README: all listed values are machine-learned estimates of what the stated method would give and should not be cited as calculations or measurements. Some random noise has been added.

Method: ML-estimated HSE06; property: pairing energy (isolated neutral defects minus neutral pair, positive if bound); structure: the Bi-on-Si substitution and one W atom in an interstitial position on neighbouring sites in silicon; value: 0.2 eV.
The short answer is that the ML-estimated HSE06 defect-pair binding energy for the first-neighbour pair formed by an extra Ni atom between lattice sites and a single H atom replacing Ge in SiGe, ordered as zinc blende (the real alloy is random) (remark: all defects neutral) is 2.9 eV.
Checked the ML-estimated HSE06 defect-pair binding energy (all species neutral, positive for attraction) for the first-neighbour pair formed by substitutional Ta on the Si site and Al at a site normally held by Ge in SiGe, ordered as zinc blende (the real alloy is random) and got 0.9 eV.
The predicted interstitial trapping energy for a single Au interstitial attached to the vacancy-centred Bi4V cluster in Ge (remark: all defects neutral), using ML-estimated HSE06, is 1.1 eV.
The short answer is that the ML-estimated HSE06 pair dissociation energy (energy needed to split the neutral pair into isolated neutral defects) for Hf at a site normally held by Si as a nearest neighbour of Be at a site normally held by Ge in SiGe is 1.0 eV.
Q: What is the ML-estimated HSE06 binding energy (neutral pair relative to its separate neutral parts, positive if bound) for the Pd_Ge substitutional defect with Sc substituting for Si as its nearest neighbour in SiGe, ordered as zinc blende (the real alloy is random)? A: 1.6 eV.
